Surrogate-model predictions

{"formula": "3C-SiC", "sg": "F-43m", "case": "B on Si's site next to interstitial Cu", "xc": "ML-estimated HSE", "pair binding energy (positive if bound) for E_F at the CBM [eV]": 1.49}
{"formula": "C", "sg": "Fd-3m", "case": "Ge on C's site next to interstitial Cl", "xc": "estimated HSE", "remark": "shallow levels aren't counted", "donor level (+/0) above E_v [eV]": 2.88}
{"formula": "alpha-quartz SiO2", "sg": "P3_221", "case": "pair made of a carbon-for-oxygen substitution and a beryllium-for-silicon substitution", "xc": "surrogate HSE", "remark": "shallow levels aren't counted", "double acceptor level (-/2-) above E_v [eV]": 5.84}
{"formula": "zinc-blende SiGe", "sg": "F-43m", "case": "pair made of a vanadium-for-silicon substitution and an antimony-for-silicon substitution, atomically ordered alloy", "xc": "estimated HSE", "pair binding energy (positive if bound) for (Sb_Si-vanadium_Si)^0 from Sb_Si^+ + vanadium_Si^- [eV]": 0.37}
{"formula": "HfO2", "sg": "Pca21", "case": "Se migration by the interstitial mechanism, polar orthorhombic, charge 0", "xc": "estimated r²SCAN", "migration barrier [eV]": 1.02}
{"formula": "orthorhombic YF3", "case": "hafnium hopping between interstitial positions, q = +4", "xc": "ML-r²SCAN", "migration barrier [eV]": 2.31}
{"formula": "theta-Al2O3", "case": "pair made of a sodium-for-aluminum substitution and a sodium-for-aluminum substitution", "xc": "surrogate HSE", "remark": "shallow levels aren't counted", "triple acceptor level (2-/3-) above E_v [eV]": 2.41}
{"formula": "m-ZrO2", "case": "pair made of a tungsten-for-zirconium substitution and a manganese-for-zirconium substitution", "xc": "estimated HSE", "pair binding energy (positive if bound) for (Mn_Zr-W_Zr)^- from Mn_Zr^2- + W_Zr^+ [eV]": 0.65}
{"formula": "beta-Si3N4", "case": "pair made of a lithium interstitial and a germanium-for-silicon substitution", "xc": "surrogate HSE", "pair binding energy (positive if bound) for E_F at midgap [eV]": 0.09}
{"formula": "diamond cubic Si", "sg": "Fd-3m", "case": "Pd on Si's site next to interstitial Cl", "xc": "estimated HSE", "pair binding energy (positive if bound) for E_F at midgap [eV]": 0.98}
{"formula": "h-BN", "sg": "P63/mmc", "case": "Mn on B's site next to Ta on B's site", "xc": "estimated HSE", "remark": "shallow levels aren't counted", "double acceptor level (-/2-) below E_c [eV]": 0.23}
{"formula": "c-In2O3", "case": "pair made of a hydrogen interstitial and a chromium interstitial", "xc": "surrogate HSE", "remark": "shallow levels aren't counted", "transition level (4+/3+) above E_v [eV]": 0.93}
{"formula": "2H-WSe2", "sg": "P63/mmc", "case": "B on W's site next to Si on W's site", "xc": "surrogate HSE", "pair binding energy (positive if bound) for (B_W-Si_W)^2- from B_W^- + Si_W^- [eV]": 0.07}
{"formula": "wurtzite ZnO", "sg": "P6_3mc", "case": "pair made of a germanium-for-zinc substitution and a carbon-for-oxygen substitution", "xc": "ML-estimated HSE", "remark": "shallow levels aren't counted", "double donor level (2+/+) below E_c [eV]": 1.82}
{"formula": "wurtzite AlN", "case": "pair made of a lanthanum-for-aluminum substitution and a cadmium-for-aluminum substitution", "xc": "ML-HSE", "pair binding energy (positive if bound) for (Cd_Al-La_Al)^2+ from Cd_Al^+ + La_Al^+ [eV]": 0.14}
{"formula": "cubic Sc2O3", "case": "pair made of an iron interstitial and an oxygen antisite on the scandium site", "xc": "surrogate HSE", "remark": "shallow levels aren't counted", "transition level (4-/5-) above E_v [eV]": 5.62}
{"formula": "cuprite Cu2O", "case": "manganese hopping between interstitial positions, q = 0", "xc": "estimated r²SCAN", "migration barrier [eV]": 0.52}
{"formula": "diamond-cubic Ge", "case": "manganese hopping between interstitial positions, q = 0", "xc": "estimated r²SCAN", "migration barrier [eV]": 0.3}
{"formula": "wurtzite GaN", "sg": "P6_3mc", "case": "pair made of a hafnium-for-gallium substitution and a germanium-for-gallium substitution", "xc": "ML-estimated HSE", "remark": "shallow levels aren't counted", "transition level (2+/0) below E_c [eV]": 0.01}
{"formula": "β-Ga2O3", "case": "diffusion of oxygen-site carbon via oxygen vacancies, q = -2", "xc": "ML-r²SCAN", "migration barrier [eV]": 3.47}
{"formula": "zinc-blende InP", "case": "diffusion of indium-site cadmium via indium vacancies, q = -4", "xc": "ML-predicted HSE", "migration barrier [eV]": 1.83}
{"formula": "zinc-blende BAs", "case": "bromine hopping between interstitial positions, q = -1", "xc": "ML-predicted HSE", "migration barrier [eV]": 1.79}
{"formula": "monoclinic ZrHfO4", "sg": "Pc", "case": "pair made of a zinc-for-hafnium substitution and a silicon-for-zirconium substitution, atomically ordered alloy", "xc": "ML-predicted HSE", "remark": "shallow levels aren't counted", "acceptor level (0/-) above E_v [eV]": 1.24}
{"formula": "2H-WS2", "sg": "P63/mmc", "case": "Se on S's site next to Zn on W's site", "xc": "ML-HSE", "pair binding energy (positive if bound) for (Se_S-Zn_W)^- from Se_S^0 + Zn_W^- [eV]": 0.14}